# Output of a DFT surrogate

ML-r2SCAN meta-GGA run on Ba2BO3F (space group P2_1) finished: mean sound speed = 2.3 km/s
ML-r2SCAN meta-GGA run on BaSr2Sn3Pt6C3 (space group I-4m2) finished: mean sound speed = 2.2 km/s
ML-r2SCAN meta-GGA run on Zr3PdC (space group Cmcm) finished: mean sound speed = 3.4 km/s
ML-r2SCAN meta-GGA run on LaY3Al3Ga2Ge2Au (space group P-4m2) finished: mean sound speed = 3.1 km/s
ML-r2SCAN meta-GGA run on Au4Zn5Al (space group P4/mmm) finished: mean sound speed = 1.5 km/s
ML-r2SCAN+U run on Y3Ta3Mn3Ag2O20 (space group C2/c) finished: mean sound speed = 3.8 km/s
ML-r2SCAN meta-GGA run on PbOS (space group P4/nmm) finished: mean sound speed = 2.1 km/s
ML-r2SCAN meta-GGA run on PtSbTe (space group Pca21) finished: mean sound speed = 2.2 km/s
ML-r2SCAN meta-GGA run on CaCu2ZnGa (space group Imm2) finished: mean sound speed = 2.2 km/s
ML-r2SCAN+U run on MnCr2TmO8 (space group Cmmm) finished: mean sound speed = 4.5 km/s
ML-r2SCAN meta-GGA run on Ba6In2Zn (space group P-31m) finished: mean sound speed = 1.5 km/s
ML-r2SCAN meta-GGA run on MnFe2Pd3 (space group Cmmm) finished: mean sound speed = 2.9 km/s
ML-r2SCAN meta-GGA run on CaRuPtAl2 (space group P4/nmm) finished: mean sound speed = 2.4 km/s
ML-r2SCAN+rVV10 run on SnC10Ba2H8F3 (space group I222) finished: mean sound speed = 2.5 km/s
ML-r2SCAN+rVV10 run on KAuI4 (space group C2/c) finished: mean sound speed = 1.15 km/s
ML-r2SCAN+U run on Cs2PuTa3O12 (space group R-3m) finished: mean sound speed = 3.5 km/s
ML-r2SCAN meta-GGA run on Sr2ZnGe6Pd9 (space group F-43m) finished: mean sound speed = 2.1 km/s
ML-r2SCAN meta-GGA run on Ba3Ni6Zn2 (space group Im-3m) finished: mean sound speed = 2.1 km/s
ML-r2SCAN meta-GGA run on Ba2Mg2Al3Zn9 (space group Pmma) finished: mean sound speed = 2.6 km/s
ML-r2SCAN meta-GGA run on Ba3CaSc2Si4P24 (space group I-4m2) finished: mean sound speed = 3.5 km/s
ML-r2SCAN meta-GGA run on Ti7Ag6 (space group R-3m) finished: mean sound speed = 2.7 km/s
ML-r2SCAN meta-GGA run on Sr4Ir3ReO12 (space group R-3m) finished: mean sound speed = 3.0 km/s
ML-r2SCAN meta-GGA run on CsLa8Ga6Ni32Ge12 (space group I-4m2) finished: mean sound speed = 2.5 km/s
ML-r2SCAN+U run on PbCr2TeO6(O2) (space group P-1) finished: mean sound speed = 3.3 km/s